crystal; space group; theory; direct contribution to the absorption coefficient at 589 nm [per μm]
Cs2TcCl2F4; C2/m; ML-r2SCAN+rVV10 shifted to the HSE06 gap; 0.0
InF3; C2/c; ML-r2SCAN shifted to the HSE06 gap; 0.0